ML-r2SCAN+rVV10 predicts that a neutral missing antimony atom (VSb) in triclinic GeSb2Se6 (P-1) has a total magnetic moment change ΔM upon vacancy formation of 0.601 Bohr magnetons.
ML-r2SCAN+rVV10 predicts that a neutral missing silicon atom (VSi) in orthorhombic SiGe4Te5 (Immm) has a total magnetic moment change ΔM upon vacancy formation of 0.004 Bohr magnetons.
ML-r2SCAN predicts that a neutral missing nitrogen atom (VN) in orthorhombic B11Mg12N9 (Fmm2) has a total magnetic moment change ΔM upon vacancy formation of 0.005 Bohr magnetons.
ML-r2SCAN+rVV10 predicts that a neutral missing selenium atom (VSe) in tetragonal Dy3Be2Cu4AsSe8 (P4/nmm) (remark: 4f moments left out) has a total magnetic moment change ΔM upon vacancy formation of 0.000 Bohr magnetons.
ML-r2SCAN gives a neutral missing scandium atom (VSc) in orthorhombic ScAu2In2 (Pmmn) a total magnetic moment change ΔM upon vacancy formation of 0.000 Bohr magnetons.
ML-r2SCAN predicts that a neutral missing barium atom (VBa) in tetragonal BaAl11 (I4_1/amd) has a total magnetic moment change ΔM upon vacancy formation of 0.008 Bohr magnetons.
ML-r2SCAN gives a neutral missing nitrogen atom (VN) in trigonal MgZn2Al2N4 (P-3m1) a total magnetic moment change ΔM upon vacancy formation of 0.178 Bohr magnetons.
ML-r2SCAN gives a neutral missing oxygen atom (VO) in triclinic SrLa3BeTi3O12 (P1) a total magnetic moment change ΔM upon vacancy formation of 0.018 Bohr magnetons.